Q: What does ML-r2SCAN+rVV10 give for SiAs2 (Pbam)?
A: The E_f is -0.10 eV per atom.

Q: What does ML-r2SCAN meta-GGA give for trigonal Ir7CoFe4 (P-3m1, #164)?
A: The E_f is -0.06 eV per atom.

Q: What does ML-r2SCAN meta-GGA give for UAuSn (P63/mmc)?
A: The E_f is -0.42 eV per atom.

Q: What does ML-r2SCAN+U give for trigonal Tl9Ge3Sb3TeO24 (P312, #149)?
A: The E_f is -1.40 eV per atom.